Estimates, from a fitted model

For each compound: ML-estimated bulk modulus [GPa]; ML-estimated formation enthalpy [eV per atom]
Ni0.997B1.998Cr0.002Zn0.003O4: 210, -2.3
CeO2Ga2: 90, -2.3
Nb$_6$W$_5$: 230, -0.06
Er$_2$Sn$_4$N$_6$C: 80, -0.53
Ag$_{1.4}$Li$_{0.6}$CrO$_4$: 54, -1.4
SrCo$_2$Bi$_2$: 48, -0.23
ZrSb: 100, -0.9
Ba$_3$MoNbO$_{8.47}$S$_{0.03}$: 68, -3.0